Output of a DFT surrogate (not first-principles results):

Crystal	Symmetry	System	Theory	Remark	Result
monoclinic Mg₂Ge₃O₈	No. 12	vanadium-on-Ge substitution	ML-hybrid DFT (HSE06)	further charges may be stable	acceptor ionization energy (0/1-) 3.86 eV
GeAsSe	Pnna	at 300 K	ML-r²SCAN+rVV10	-	isotopically pure lattice thermal conductivity 3.8 W/m·K
amorphous Ta-Mg-Si-O (cation ratio Ta:Mg:Si = 51:26:23)	-	-	ML-DFT (r2SCAN)	a learned potential made the glass	form. energy -2.95 eV per atom
As8S9	P2/c	interstitial H	an ML model of the study of a defect (r²SCAN+rVV10, against HSE06's band edges)	further charges may be stable	defect formation energy for a midgap Fermi level, minimized over the allowed atomic chemical potentials 1.35 eV
cubic Ni₂CoS₄	No. 227	-	ML-DFT (r2SCAN)	-	elastic shear modulus 46.3 GPa
amorphous Al-Si-Mg-O (cation ratio Al:Si:Mg = 68:29:3)	-	-	ML-hybrid DFT (HSE06)	a learned potential made the glass	estimated band gap Eg including band-tail states 5.46 eV
orthorhombic Pt₂Te (111)	No. 62	-	ML-RPBE	-	RPBE-calculated sulfur adsorption energy ΔE_S* -0.36 eV
tetragonal Ca₂MgMoO₆	No. 87	neutral vacancy on the O sublattice (V_O), in the oxygen-rich limit	ML-DFT (r2SCAN)	-	E_form 4.94 eV